{"formula": "HfLiKCl6", "sg": "P3", "xc": "ML-hybrid DFT (HSE06)", "electronic polarisability [Å³ per formula unit]": 21}
{"formula": "BiInCo2Zr2", "sg": "I-42d", "xc": "ML-r²SCAN+SOC", "r2SCAN gap with the coupling [eV]": 0.8}